# Neural-network predictions (not calculations)

Q: What does ML-r2SCAN give for tetragonal chromium antimonide (CrSb7) in #123?
A: The width of hyperbolic range is 0.00 eV.

Q: What does ML-r2SCAN+rVV10 give for P63/mmc Mg(0001) on Pmmn CuTe(001)?
A: The contact potential is -0.8 eV.

Task: estimate the ML-r2SCAN result for orthorhombic barium nitride (Ba5N6) in #65.
Answer: permittivity at 633 nm (ε1) 1

Q: What does ML-r2SCAN give for orthorhombic Bi1 I5 O15 Tl2 in #39?
A: The estimated least direct gap with spin-orbit coupling is 3.0 eV.

Q: What does ML-r2SCAN give for orthorhombic lanthanum yttrium phosphide (LaY2P) in #62?
A: The reflectance (650 nm) is 52 %.

Task: estimate the ML-HSE06 result for monoclinic potassium yttrium osmium oxide (KY2OsO6) in #14.
Answer: reflectance below the gap 0.11

Q: What does ML-HSE06 give for orthorhombic strontium magnesium zinc selenide (SrMgZnSe3) in #63?
A: The estimated band gap with spin-orbit coupling is 2.7 eV.

Task: estimate the ML-r2SCAN with HSE06 band edges result for Nb replacing W in rhombohedral strontium tungsten oxide (Sr3WO6) in #148 (remark: further charges may be stable).
Answer: transition level below conduction band (0/-1) 3.5 eV

Task: estimate the ML-r2SCAN result for tetragonal magnesium tungsten oxide (MgWO4) in #92 (evaluated at temperature T = 300 K).
Answer: frequency below which heat is carried (90%) 152 cm-1

Q: What does ML-r2SCAN+rVV10 with HSE06 band edges give for Co2FeSi(110)/Ca3GeO(110) (remark: this method failed a lab check)?
A: The hole barrier is -0.1 eV.

Task: estimate the ML-r2SCAN result for tetragonal barium cobalt germanide (BaCoGe3) in #107.
Answer: bulk over shear modulus 1.6

Q: What does ML-r2SCAN, against HSE06's band edges give for a H interstitial in monoclinic aluminum tantalum oxide (AlTaO4) in #13?
A: The defect's deepest level, from the nearer band edge is 0.9 eV.

Q: What does ML-r2SCAN give for Sr2Zn3Si in Fmmm?
A: The permittivity at 633 nm (ε1) is -9.

Q: What does ML-r2SCAN give for orthorhombic intermetallic La2HfTiAl2 in #63?
A: The cohesive energy is 4.6 eV/atom.

Q: What does ML-r2SCAN give for hexagonal lutetium scandium zirconium oxide (Lu2ScZrO) in #189?
A: The plasmonic quality −ε1/ε2 at 633 nm is 0.1.

Q: What does ML-r2SCAN+rVV10 give for Ba2Sn2As3P in C2?
A: The volume is 30 Å³/atom.